- Pm4Nb6Ag3O24 [Pbcn]: ML-r2SCAN, quasi-harmonic to first order average linear CTE at 300 K (r2SCAN) 6.1 10⁻⁶/K
- melt-quenched amorphous GeSiSeS (atomic ratio Ge:Si:Se:S = 13:29:48:10): ML-r2SCAN (remark: a learned potential made the glass) static relative permittivity εr 8.4
- orthorhombic CdTi3Na24SeO22 [No. 63]: ML-r2SCAN (remark: without LO-TO splitting) highest optical phonon frequency at Γ 775 1/cm
- tetragonal PbClF(001) on a cubic AlP(110) substrate: ML-r2SCAN+rVV10 with HSE06 band edges valence band discontinuity ΔEv (positive if higher in the film) -2.29 eV
- a-FeZnZr (atomic ratio Fe:Zn:Zr = 69:22:9): ML-r2SCAN (remark: a learned potential made the glass) material density 7.58 g cm⁻³
- β-Ga2O3(100) covered by HfRu: ML-r2SCAN with HSE06 band edges (remark: this method failed a lab check) n-SBH 0.14 eV
- ML PbI2 in contact with Rh(100): ML-r2SCAN+rVV10 unrelaxed interfacial cleavage energy 1.95 J m⁻²
- In0.5Al0.0625Ga0.4375As/In0.3125Al0.6875As0.9375Sb0.0625 on InP(001): ML-HSE06 with spin–orbit coupling (remark: this method failed a lab check) conduction band discontinuity ΔEc (positive if higher in the second layer) 0.67 eV
- amorphous In0.6Ta0.4O1.9 in contact with GaN: ML-r2SCAN with hybrid band edges (remark: a learned potential made the glass; this method failed a lab check) electron barrier height -0.13 eV
- Nb [Im-3m], dilute Sn solute: ML-r2SCAN solution energy relative to the elemental solute -0.80 eV
- melt-quenched amorphous SiSbTeSe (atomic ratio Si:Sb:Te:Se = 5:23:69:3): ML-r2SCAN+rVV10 (remark: a learned potential made the glass) material density 5.62 g cm⁻³
- InGe54As18 [P-3m1]: ML-r2SCAN bulk modulus B 37.4 GPa
- orthorhombic WZn2CaN4 [No. 31]: ML-r2SCAN+rVV10 bulk modulus B 136 GPa
- monoclinic SnCa3Si2O9(0 2 1) surface [No. 14]: ML-r2SCAN specific surface energy 1.15 J m⁻²
- CuMnZrS4 [Imma]: ML-r2SCAN+D4 predicted E_gap 0.00 eV
- melt-quenched amorphous GeSiAsSe (atomic ratio Ge:Si:As:Se = 23:9:36:32): ML-r2SCAN+rVV10 (remark: a learned potential made the glass) Young's modulus (Y) 29.0 GPa
- monoclinic ScBeZnPN4 [No. 14]: ML-DD-r2SCANH with spin-orbit coupling predicted E_gap 4.56 eV
- Zr(0001) on Sr-ended SrZrO3(010) (orthorhombic perovskite structure): ML-r2SCAN+rVV10 (remark: this method failed a lab check) interfacial work of separation 1.54 J m⁻²
- In0.125Ga0.875As0.6875P0.3125/Zn0.5625Cd0.3125Mg0.125Se on ZnSe(001): ML-HSE06 with spin–orbit coupling (remark: this method failed a lab check) conduction band discontinuity ΔEc (positive if higher in the second layer) -0.16 eV
- benitoite (TiBaSi3O9), at 300 K: ML-r2SCAN κ_lat without phonon-isotope scattering 3.09 W/m·K
- amorphous C36Si42N22 at 2.460 g/cm³: ML-r2SCAN+rVV10 (remark: a learned potential made the glass) Young's modulus (Y) 197 GPa
- ML MoSSe (S side down) in contact with Al(111): ML-r2SCAN+rVV10 with HSE06 band edges (remark: this method failed a lab check) n-SBH 0.28 eV
- monoclinic Co3Y3CaSi3 [No. 6]: ML-r2SCAN room-temperature resistivity 117 uOhm cm
- melt-quenched amorphous Zr22.4La7.8Bi5.3O64.5: ML-r2SCAN+rVV10 (remark: a learned potential made the glass) E_form -3.39 eV per atom
- rhombohedral SnMgHf2B4 [No. 166]: ML-PBEsol ΔHf -0.61 eV per atom
- amorphous Si oxynitride with 39% N: an ML model of a learned potential mass density ρm 2.61 g cm⁻³
- orthorhombic Sn2Mg5As6 [No. 55], aluminum-for-tin substitution: ML-r2SCAN+rVV10 with HSE06 band edges (remark: further charges may be stable) ε(0/−) − Ev 0.00 eV
- SrIrNi [Imma], (103) surface: ML-r2SCAN electron work function 2.97 eV
- tetragonal Sr2SbH [No. 129], at 300 K: ML-r2SCAN κ_lat without phonon-isotope scattering 3.8 W/m·K
- monoclinic CrNO4F [No. 15]: ML-r2SCAN+U bulk modulus B 22.4 GPa
- orthorhombic Mg4Ca3Si4(1 5 0) surface [No. 71]: ML-RPBE RPBE ΔE_ads(*H) -0.49 eV
- Ru [P63/mmc], dilute Mn solute: ML-r2SCAN solution energy relative to the elemental solute 0.14 eV